Crystal; Symmetry; Functional; Remark; top zone-centre optical mode [cm^-1]
AlVO4; C2221; ML-r2SCAN+U; without LO-TO splitting; 1066
Na₃Pr₉Al₄Ge₂Te₁₉; P2₁/c; ML-r2SCAN+rVV10; without LO-TO splitting; 336
B10F12; I41/a; ML-r2SCAN meta-GGA; without LO-TO splitting; 1476
ZrTe₂S₆; C2/m; ML-r2SCAN+rVV10; without LO-TO splitting; 343
lanthanum aluminate (LaAlO₃); R3̄c; ML-r2SCAN meta-GGA; without LO-TO splitting; 759
SrLaGaHfO₆; F4̄3m; ML-PBE0; without LO-TO splitting; 807
SbBO₄; I4₁/amd; ML-r2SCAN+rVV10; without LO-TO splitting; 1041
LiAlCr₄O₆; C222; ML-r2SCAN+U; without LO-TO splitting; 727
Mg₂CaF₆; P4₂/mnm; ML-r2SCAN+U; without LO-TO splitting; 551
PbBiVO₅; P1̄; ML-r2SCAN meta-GGA; without LO-TO splitting; 867
Ca₃Cr₃O₈; C2/m; ML-r2SCAN+U; without LO-TO splitting; 703
zinc selenate (ZnSeO₄); P2/c; ML-r2SCAN meta-GGA; without LO-TO splitting; 822
BaAl₂TeO₆; Pc; ML-r2SCAN meta-GGA; without LO-TO splitting; 872
rankinite (tricalcium disilicate); -; ML-r2SCAN meta-GGA; without LO-TO splitting; 1063
K3Co(CN)6; P21/c; ML-r2SCAN meta-GGA; without LO-TO splitting; 2277
zinc polonide (ZnPo); F4̄3m; ML-r2SCAN+rVV10; without LO-TO splitting; 148